Estimates for ideal, clean interfaces

Crystal; Theory; Remark; Result
I41/a CaMoO4(101) on I41/a SrWO4(101); ML-estimated r2SCAN+rVV10; -; work per unit area to separate the interface into two free surfaces 1.21 J m-2
CuGaSe2(101) (I-42d)/CsCl(110) (Pm-3m) stack; ML-estimated r2SCAN+rVV10; -; work per unit area to separate the interface into two free surfaces 0.32 J m-2
scheelite-type CaMoO4(001)/Ca(111) interface; ML-estimated r2SCAN+rVV10; this method failed a lab check: a work of adhesion's change between two substrates; reversible work per unit area to separate the interface into two free surfaces 1.25 J m-2
Bi2O2Se(112) (I4/mmm)/ThO2(110) (Fm-3m) stack; ML-estimated r2SCAN+rVV10; -; work per unit area to separate the interface into two free surfaces 1.14 J m-2